Note: every value here is a machine-learned estimate of the named method's result; none was calculated or measured. Some random noise has been added.

Question: For the first-neighbour pair formed by interstitial Ni and an interstitial W atom in BN (P63/mmc) (remark: all defects neutral), what is the pairwise binding energy in ML-predicted HSE06? Answer: 2.15 eV.
The pairing energy (isolated neutral defects minus neutral pair, positive if bound) that ML-predicted HSE06 assigns to a defect pair in monolayer MoSe2 with substitutional Ga on the Mo site next to an extra vanadium atom on the monolayer is about 3.29 eV.
Next is the Sc interstitial with the As-on-Te substitution as its nearest neighbour in ZnTe (F-43m), where ML-predicted HSE06 puts the neutral-pair binding energy at 2.37 eV.
For a system consisting of the nearest-neighbour pair of interstitial Fe and one Pt atom in place of a host B atom in bulk hexagonal BN, the ML-predicted HSE06 neutral binding energy (referenced to the two isolated neutral defects, positive if pairing is favoured) is 2.87 eV.
For N at a site normally held by Te directly beside the Zn monovacancy in ZnTe, the neutral binding energy (referenced to the two isolated neutral defects, positive if pairing is favoured) expected from ML-predicted HSE06 is -0.2 eV.
According to ML-predicted HSE06, the binding energy (cost of moving the two defects far apart, all species neutral) for a complex of a single Sb atom replacing F and Sb substituting for F at nearest-neighbour separation in CaF2 (Fm-3m) equals 2.4 eV.
At the ML-predicted HSE06 level, the binding energy (cost of moving the two defects far apart, all species neutral) for the nearest-neighbour configuration of the Co_Sc substitutional defect and one Au atom in place of a host Sc atom in Sc2O3 (Ia-3) is about 0.25 eV.
ML-predicted HSE06 predicts the pair binding strength (energy by which the neutral pair lies below its separate neutral constituents) for the O_i defect and one vanadium atom in an interstitial position side by side in Si3N4 (P63/m) to be 6.2 eV.
If ML-predicted HSE06 is used for an interstitial C atom next to Te at a site normally held by Se in ZnSe, the resulting binding energy (separated minus paired, all defects neutral) is 0.0 eV.
Checked the ML-predicted HSE06 defect binding energy (pair and separate parts all uncharged, positive means bound) for the 1NN complex of Mn on the Ga sublattice with a single C atom replacing O in Ga2O3 and got about 1.02 eV.
With ML-predicted HSE06, the pair binding energy for the O vacancy and Ge on the Zr sublattice in adjacent positions in the monoclinic ZrO2 lattice (remark: all defects neutral) is 0.86 eV.
Within the ML-predicted HSE06 approximation, the neutral-pair binding energy (positive when the pair is more stable than its separate neutral parts) for the first-neighbour pair formed by La on the Zr sublattice and an interstitial Fe atom in monoclinic ZrO2 takes the value 4.3 eV.
Using ML-predicted HSE06, we find that the binding energy (cost of moving the two defects far apart, all species neutral) for one Ti atom in place of a host Ga atom as a nearest neighbour of one Sc atom in place of a host Ga atom in GaN (P63mc) is 1.1 eV.
ML-predicted HSE06 puts the defect-pair binding energy (all species neutral, positive for attraction) for Cd occupying one Al site and S at an interstitial site side by side in AlAs at 0.6 eV.
For reference, the ML-predicted HSE06 pair binding energy for Al at an interstitial site directly beside the Co-on-Ga substitution in GaAs (F-43m) (remark: all defects neutral) is about 1.7 eV.
